Estimates from a network trained on simulations for possibly hypothetical materials (not calculations):

## tetragonal TiTaB<sub>2</sub> (#109)
ML-r2SCAN results
total density of states (TDOS) at E<sub>F</sub>: 0.37 per eV per atom

## orthorhombic RaHfO<sub>3</sub> (#74)
ML-r2SCAN shifted to the HSE06 gap + spin-orbit coupling results
η<sub>max</sub> of an ideal 0.5 μm thick solar cell (direct transitions only): 0 %

## rhombohedral RbNa<sub>3</sub>Tm<sub>4</sub>Te<sub>2</sub>Se<sub>6</sub> (#166), at T = 300 K
ML-r2SCAN+rVV10 results
phonon frequency below which 50% of the heat is carried: 44 cm-1

## Tl2LiAsS4 (Pmn21, #31)
ML-r2SCAN results
cohesion energy: 3.1 eV/atom

## tetragonal LaTi<sub>2</sub>Ge<sub>2</sub> (#139)
ML-r2SCAN results
real relative permittivity (n² − k²) at 633 nm: 7

## hexagonal Ba<sub>6</sub>VSb<sub>3</sub>BrO<sub>15</sub> (#173), at T = 300 K
ML-r2SCAN+U results
median lifetime of heat-carrying phonons: 6 ps

## monoclinic CsAgBiPO<sub>4</sub> (#9)
ML-HSE06 results
birefringence Δn: 0.09

## orthorhombic Ca<sub>4</sub>Nb<sub>2</sub>O<sub>9</sub> (#71)
ML-r2SCAN shifted to the HSE06 gap results
birefringence Δn at 589 nm: 0.06

## monoclinic C<sub>5</sub>F<sub>9</sub>BCl<sub>3</sub>PtNO<sub>3</sub> (#9)
ML-r2SCAN+rVV10 results
density-of-states mass of conduction electrons: 15 m_e

## Pd<sub>3</sub>Te<sub>2</sub>(110) deposited on HfH<sub>2</sub>(101)
ML-r2SCAN+rVV10 results
work function difference (Pd<sub>3</sub>Te<sub>2</sub> minus HfH<sub>2</sub>): 1.1 eV

## triclinic Mg<sub>3</sub>NiB<sub>8</sub>Pt<sub>4</sub>O<sub>24</sub> (#2)
ML-r2SCAN results
shear-wave speed c<sub>s</sub>: 3.9 km/s

## orthorhombic VTi<sub>3</sub> (#65)
ML-r2SCAN results
elastic tensor component C<sub>66</sub>: 50 GPa

## Cu3AlSnTe5 (Cc)
ML-r2SCAN results
predicted minimum direct band gap: 0.3 eV

## tetragonal Sr<sub>3</sub>SnSe<sub>4</sub> (#139), (1 0 1) face, from the bulk band edges
ML-HSE06 results
electron affinity: 2.8 eV

## monoclinic BaLa<sub>9</sub>ScIn<sub>4</sub>S<sub>22</sub> (#14)
ML-r2SCAN+rVV10 shifted to the HSE06 gap results
V-number: 12

## cubic Ir<sub>2</sub>GaAl (#225)
ML-r2SCAN results
d ln M/d ln V: 3.8